Surrogate-model predictions

Calculations on the AgMg(110)/MoSi2(110) (molybdenum disilicide structure) interface with ML-predicted r2SCAN+rVV10 (remark: this method has passed no lab check, and failed one on pairs that react) yield a work of separation of 2.2 J/m².
With ML-predicted r2SCAN+rVV10, we obtain for Pd3Sn(111) (Pm-3m) with a TaGe2(0001) (P6_222) overlayer a work of separation of 3.01 J/m².
With ML-predicted r2SCAN+rVV10, we obtain for Sr2SnS4(100) (Ama2) with a PtCoO2(0001) (R-3m) overlayer (remark: this method failed a lab check: work of separation) a work of separation of 2.29 J/m².
Calculations on K2Pt(111) (Fm-3m) with a Ta(110) (Im-3m) overlayer with ML-predicted r2SCAN+rVV10 (remark: this method failed a lab check: work of separation) yield a work of separation of 2.01 J/m².
Calculations on Pm-3m CuAu3(100) on P4/mmm TiAl(101) with ML-predicted r2SCAN+rVV10 yield a work of separation of 3.62 J/m².
Calculations on VFeSb(100) (F-43m) with a LiH(100) (Fm-3m) overlayer with ML-predicted r2SCAN+rVV10 yield a work of separation of 1.29 J/m².
With ML-predicted r2SCAN+rVV10, we obtain for TaNi3(100) (Pmmn) with a Cr3C(010) (Pnma) overlayer a work of separation of 5.58 J/m².
With ML-predicted r2SCAN+rVV10, we obtain for ZnSnP2(101) (I-42d) with a Mg(0001) (P6_3/mmc) overlayer (remark: this method failed a lab check: work of separation) a work of separation of 1.29 J/m².
With ML-predicted r2SCAN+rVV10, we obtain for I4/mmm SrO2(001) on P-3m1 CaMg2N2(10-11) a work of separation of 0.87 J/m².
Calculations on Pm-3m TiRu(100) on Pm-3m VIr3(100) with ML-predicted r2SCAN+rVV10 yield a work of separation of 5.91 J/m².
Calculations on BaCu2Se2(001) (Pnma) with a W(110) (Im-3m) overlayer with ML-predicted r2SCAN+rVV10 (remark: this method failed a lab check: work of separation) yield a work of separation of 2.91 J/m².
With ML-predicted r2SCAN+rVV10, we obtain for V3Sn(100) (Pm-3n) with a HoTe(100) (Fm-3m) overlayer a work of separation of 1.79 J/m².